Estimates for ideal, clean interfaces

Formula  Theory  Remark  Work of separation W_sep [J/m2]
trigonal Te(10-10) on tetragonal Ba2PbO4(110)  surrogate r2SCAN+rVV10  -  0.4
hexagonal Hf5Si3(0001) on monoclinic TaAs2(20-1)  surrogate r2SCAN+rVV10  -  3
L12 ScRh3(110) on tetragonal Bi2OS2(001)  surrogate r2SCAN+rVV10  this method failed a lab check: work of separation  2
L12 ThRh3(100) on cubic Fe(100)  surrogate r2SCAN+rVV10  -  5.5
hexagonal Ta4AlC3(0001) on cubic GaN(100)  surrogate r2SCAN+rVV10  this method failed a lab check: work of separation  5.3
L12 ThRh3(110) on orthorhombic Sb2Se3(100)  surrogate r2SCAN+rVV10  this method failed a lab check: work of separation  2.5
hexagonal Hf(0001) on tetragonal Pt3Ge(211)  surrogate r2SCAN+rVV10  -  5.2
orthorhombic PtGe(101) on TiO2(110) (P42/mnm)  surrogate r2SCAN+rVV10  this method failed a lab check: work of separation  0.7